Hf3MnC4 (Immm) was studied in ML-r²SCAN, where its stiffness coefficient c66 equals 196.7 GPa.
Within ML-r²SCAN, the copper gallium aluminum sulfide Cu2GaAlS4 (I-4) is found to have a stiffness coefficient c66 of 56.6 GPa.
the lanthanum tin gallium germanide La2Sn4GaGe3 (P-4m2) was studied in ML-r²SCAN, where its stiffness coefficient c66 equals 22.8 GPa.
Ru3Zn7 intermetallic (C2/m) was studied in ML-r²SCAN, where its stiffness coefficient c66 equals 93.0 GPa.
Within ML-r²SCAN, Ir5Ni5Zn8Al12Ca10 (C2) is found to have a stiffness coefficient c66 of 42.2 GPa.
Within ML-r²SCAN, Nb5Rh4P4 (I4/m) is found to have a stiffness coefficient c66 of 110.2 GPa.
Within ML-r2SCAN+rVV10, C8H20Cu3N2O14P4 (P-1) is found to have a stiffness coefficient c66 of 17.6 GPa.
Within ML-r²SCAN, WIr8Hg intermetallic (I4/mmm) is found to have a stiffness coefficient c66 of 166.8 GPa.
Within ML-r²SCAN, MnCu2GeS4 (I-4) is found to have a stiffness coefficient c66 of 41.7 GPa.
Within ML-r²SCAN, Ir3Zn7 intermetallic (C2/m) is found to have a stiffness coefficient c66 of 90.2 GPa.
ordered Sr0.5Ba0.5Si (Amm2) was studied in ML-r²SCAN, where its stiffness coefficient c66 equals 36.5 GPa.
Within ML-r²SCAN, MgTi27Cu6Au2 intermetallic (Amm2) is found to have a stiffness coefficient c66 of 59.3 GPa.
the scandium indium bismuth oxide Sc7In2Bi2O10 (Pmmn) was studied in ML-r²SCAN, where its stiffness coefficient c66 equals 62.2 GPa.
Within ML-r²SCAN, Ti2Nb5Ru intermetallic (Pbam) is found to have a stiffness coefficient c66 of 34.2 GPa.
Within ML-r²SCAN, Fe2Pd2Cu3 (C2/m) is found to have a stiffness coefficient c66 of 83.7 GPa.
Within ML-r²SCAN, the lanthanum zinc boride La3ZnB7 (Cmcm) is found to have a stiffness coefficient c66 of 87.6 GPa.
Within ML-r²SCAN, the lanthanum manganese aluminum nitride LaMn3AlN4 (P4_2/m) is found to have a stiffness coefficient c66 of 70.4 GPa.
Co2CrZnTlGeO9 (C2/m) was studied in ML-r2SCAN+U, where its stiffness coefficient c66 equals 75.1 GPa.
Pb3(WO3)2I2 (C2/c) was studied in ML-r²SCAN, where its stiffness coefficient c66 equals 19.9 GPa.
the cobalt fluoride CoF3 (C2/c) was studied in ML-r2SCAN+U, where its stiffness coefficient c66 equals 30.8 GPa.
Within ML-r2SCAN+rVV10, C10H6AuNO2 (C2/c) is found to have a stiffness coefficient c66 of 5.0 GPa.
the vanadium chromium rhodium fluoride VCrRh2F8 (P2_1/c) was studied in ML-r²SCAN, where its stiffness coefficient c66 equals 28.4 GPa.
Within ML-r²SCAN, the zinc manganese molybdenum sulfide ZnMnMoS4 (Imma) is found to have a stiffness coefficient c66 of 21.1 GPa.
Within ML-r²SCAN, Sr4FeZn3 (P4mm) is found to have a stiffness coefficient c66 of 18.9 GPa.